Values estimated by a neural network for possibly hypothetical materials (not simulated directly):

* S2Sn [No. 43], neutral sulfur-site vacancy (V_S), S-rich: ML-r²SCAN+rVV10 formation energy 1.07 eV
* K2NaNi3O6 [No. 2]: ML-r2SCAN electronic permittivity 5.18
* Nd0.6Hf0.4O1.7 gate dielectric on ML WS2: ML-r²SCAN with hybrid band edges (remark: a learned potential made the glass; this method failed a lab check; 4f levels left out) electron barrier 3.07 eV
* CoInTiSe3 [P21/m], Se vacancy, in the growth that favours it most: ML-r²SCAN with HSE06 band edges (remark: further charges may be stable) formation energy with Fermi level in mid gap 1.73 eV
* amorphous Si0.72Al0.23P0.05O1.91: ML-r2SCAN (remark: a learned potential made the glass) static dielectric constant 4.32
* AlCo2GaIr14ScTi [No. 186]: ML-r2SCAN plasma frequency 2.76 eV
* C2FeY [No. 65]: ML-r2SCAN plasma energy in r2SCAN 2.14 eV
* K6Tb [No. 123], (100) slab: ML-r2SCAN surface energy 0.16 J/m2
* Sm2ClInO6 [P-1]: ML-r²SCAN+U shear modulus 47.9 GPa
* AlFeO6Te [No. 113]: ML-r2SCAN electronic permittivity 4.73
* Ca16Cu3O19 [No. 148]: ML-r²SCAN+U formation energy -2.84 eV/atom
* La2PdRu [No. 38]: ML-r2SCAN formation energy -0.50 eV/atom
* Ta3W2 [No. 139], (301) slab: ML-PBEsol work function 4.88 eV
* Ca3F4O4Se [No. 51], (021) slab: ML-r2SCAN surface energy 0.52 J/m2
* YAsS3 [P21/c]: ML-r²SCAN+rVV10 shear modulus 26.7 GPa
* MgRh2IrC [P4/mmm]: ML-r2SCAN shear modulus 110 GPa
* BrF4NO [No. 108]: ML-r²SCAN+rVV10 mean electron effective mass 3.5 m_e
* ScPd3 [Pm-3m], (210) surface: ML-r²SCAN+rVV10 work function 4.31 eV
* CsLi2I2Cl [Cmcm]: ML-r²SCAN+rVV10 mean electron effective mass 0.42 m_e
* MgHfGa [P63/mmc], (11-20) surface: ML-RPBE adsorption energy of H by RPBE -0.83 eV
* P21 HfZrO4(10-2) [ferroelectric hafnia (210)] on P-62m SrAs(10-10): ML-r²SCAN+rVV10 (remark: this method failed a lab check) work of separation 1.50 J/m²
* In2SnSe4 [Pnma]: ML-HSE06 with spin-orbit coupling predicted band gap 0.75 eV
* AlN(0001)–YB2 interface: ML-r2SCAN interface energy 1.79 J/m²
* Sb [No. 166], dilute-limit As incorporation: ML-r²SCAN+rVV10 heat of solution from its element 0.11 eV